- gadolinium beryllium tungsten oxide Gd2Be3W2O12 [I41/acd]: ML-HSE06 estimated band gap 4.25 eV
- TbGaF4 [Immm]: ML-r²SCAN electronic permittivity 2.79
- KSr2LiSb2 [P-4m2]: ML-r²SCAN shear modulus 14.6 GPa
- intermetallic Ni5Mg8 [Imm2]: ML-r²SCAN+U estimated band gap 0.00 eV
- ScRe2B4 [Immm], (121) surface: ML-r²SCAN work function 4.51 eV
- AgGa2AsSe2 [I-4m2], F on Se's site, in the growth that favours it most: ML-r²SCAN+rVV10 with HSE06 band edges (remark: further charges may be stable) formation energy with Fermi level in mid gap 1.45 eV
- FeTi2SbO8 [C2/m]: ML-r²SCAN+U+rVV10 bulk modulus 209 GPa
- Ni2MnGeO6 [P1]: ML-r²SCAN+U formation energy -1.59 eV/atom
- SrZrO3/SrSnO3, strained to SrGeO3 (001): an ML model of a dielectric-dependent hybrid + spin-orbit coupling (remark: this method failed a lab check) hole barrier from the first layer into the second 0.39 eV
- fcc Pt (111) on top of rhombohedral CuRhO2 (10-14): ML-r²SCAN+rVV10 (remark: this method failed a lab check) work of separation 2.42 J/m²
- melt-quenched amorphous (SiO2)0.817(La2O3)0.183: ML-r²SCAN with HSE06's shift (remark: a learned potential made the glass; this method failed a lab check) estimated Tauc gap 6.53 eV
- CuAsS(100) surface [Pnma]: ML-r²SCAN work function 4.52 eV
- melt-quenched amorphous (La2O3)0.579(Al2O3)0.175(SiO2)0.246: ML-r²SCAN+rVV10 (remark: a learned potential made the glass) formation energy -3.56 eV/atom
- Sr5VSn2 [I4/mcm]: ML-r²SCAN mean linear thermal expansion at 300 K 17.2 ppm/K
- W3Ga electrode on Al2O3: ML-r²SCAN (remark: a learned potential made the glass) unrelaxed work of separation 1.19 J/m²
- C16H10O4 [P21/c]: ML-HSE06, on the structure from r²SCAN+rVV10 electronic permittivity 3.32